Machine-learning estimates, not calculations

When AgMg(110) on Mo2N(101) (anti-anatase structure) is calculated with surrogate r²SCAN+rVV10 (remark: this method has passed no lab check, and failed one on pairs that react), the work of separation is 2.72 J/m².
We ran surrogate r²SCAN+rVV10 on the monoclinic NbTe₂(201̄)/rhombohedral Bi₄Se₃(0001) interface and found that its work of separation is 0.39 J/m².
When the orthorhombic BaMgF₄(010)/tetragonal LaCuOS(102) interface is calculated with surrogate r²SCAN+rVV10, the work of separation is 0.76 J/m².
We ran surrogate r²SCAN+rVV10 on the hexagonal Ru(101̄0)/TiO₂(110) (P4₂/mnm) interface (remark: this method failed a lab check: work of separation) and found that its work of separation is 1.44 J/m².
When the monoclinic Nb₂Se(100)/cubic ScF₃(110) interface is calculated with surrogate r²SCAN+rVV10 (remark: this method failed a lab check: work of separation), the work of separation is 0.6 J/m².
When the cubic BaNbO₃(110)/cubic CdTe(110) interface is calculated with surrogate r²SCAN+rVV10 (remark: this method failed a lab check: work of separation), the work of separation is 0.55 J/m².
We ran surrogate r²SCAN+rVV10 on the CsCl-type SmRh(111)/rock-salt TbTe(100) interface and found that its work of separation is 1.66 J/m².
When the V(110)/VSi₂(0001) interface is calculated with surrogate r²SCAN+rVV10 (remark: this method has passed no lab check, and failed one on pairs that react), the work of separation is 5.09 J/m².
We ran surrogate r²SCAN+rVV10 on the orthorhombic V₂B₃(010)/cubic SrMg(111) interface and found that its work of separation is 2.43 J/m².
When the orthorhombic Cu₃Sn(100)/tetragonal Mo₅Si₃(110) interface is calculated with surrogate r²SCAN+rVV10, the work of separation is 3.06 J/m².
When the cubic LaH₂(111)/C40 TaGe₂(101̄1) interface is calculated with surrogate r²SCAN+rVV10, the work of separation is 2.2 J/m².
When the hexagonal TaB₂(101̄1)/trigonal Ta₂C(101̄0) interface is calculated with surrogate r²SCAN+rVV10, the work of separation is 4.8 J/m².
When the rhombohedral SrSn₂As₂(0001)/rhombohedral BaSnF₆(112̄0) interface is calculated with surrogate r²SCAN+rVV10 (remark: this method failed a lab check: work of separation), the work of separation is 0.28 J/m².
When Fm-3m Al(111) on P-31m Li2ZrF6(20-21) is calculated with surrogate r²SCAN+rVV10 (remark: this method failed a lab check: work of separation), the work of separation is 0.19 J/m².
When the tetragonal Mo₅Si₃(100)/orthorhombic CrB(021) interface is calculated with surrogate r²SCAN+rVV10, the work of separation is 5.94 J/m².
When the tetragonal Nb₅Ge₃(211)/bcc Mo(110) interface is calculated with surrogate r²SCAN+rVV10, the work of separation is 4.36 J/m².
When the WC-type ZrTe(101̄0)/hexagonal BeO(101̄0) interface is calculated with surrogate r²SCAN+rVV10 (remark: this method failed a lab check: work of separation), the work of separation is 0.32 J/m².
We ran surrogate r²SCAN+rVV10 on the bcc Ta(111)/cubic SrHg(100) interface and found that its work of separation is 2.51 J/m².
When Fm-3m Co2FeAl(110) on Pnma GdScO3(001) is calculated with surrogate r²SCAN+rVV10 (remark: this method failed a lab check: work of separation), the work of separation is 1.94 J/m².
When the tetragonal Ta₅Si₃(110)/cubic Ir(111) interface is calculated with surrogate r²SCAN+rVV10, the work of separation is 5.35 J/m².
When the orthorhombic SrSn(111)/hexagonal YB₂(101̄1) interface is calculated with surrogate r²SCAN+rVV10, the work of separation is 1.37 J/m².
When the cubic BaNbO₃(110)/rhombohedral Sr₂NI(101̄4) interface is calculated with surrogate r²SCAN+rVV10 (remark: this method failed a lab check: work of separation), the work of separation is 0.68 J/m².
We ran surrogate r²SCAN+rVV10 on the hexagonal PtSn(101̄1)/γ′-Cu₃Al(100) interface and found that its work of separation is 2.53 J/m².
We ran surrogate r²SCAN+rVV10 on the Rh(001)/Sn-terminated CaSnO₃(010) interface (remark: this method failed a lab check: a work of adhesion's change between two substrates) and found that its work of separation is 2.44 J/m².
When Fm-3m Cu(100) on Pa-3 RuTe2(110) is calculated with surrogate r²SCAN+rVV10 (remark: this method failed a lab check: work of separation), the work of separation is 2.01 J/m².
When the D022 NbGa₃(001)/TiO₂(112) (I4₁/amd) interface is calculated with surrogate r²SCAN+rVV10 (remark: this method failed a lab check: work of separation), the work of separation is 1.43 J/m².
We ran surrogate r²SCAN+rVV10 on the pyrochlore Bi₂Ru₂O₇(110)/tetragonal HfO₂(100) interface (remark: this method failed a lab check: work of separation) and found that its work of separation is 2.85 J/m².
We ran surrogate r²SCAN+rVV10 on the hexagonal BaAgSb(101̄0)/orthorhombic Sr₂SnS₄(010) interface and found that its work of separation is 0.93 J/m².
We ran surrogate r²SCAN+rVV10 on the bcc Li(111)/β-Lu₂Si₂O₇(010) interface (remark: this method failed a lab check: work of separation) and found that its work of separation is 1.51 J/m².
When Pnma PtSi(101) on P42/mnm TiO2(110) is calculated with surrogate r²SCAN+rVV10 (remark: this method failed a lab check: work of separation), the work of separation is 0.96 J/m².
When the tetragonal TaP(103)/C15 MgCu₂(110) interface is calculated with surrogate r²SCAN+rVV10, the work of separation is 2.48 J/m².
When the rhombohedral Sb₂Te₂Se(0001)/tetragonal GeO₂(100) interface is calculated with surrogate r²SCAN+rVV10, the work of separation is 0.24 J/m².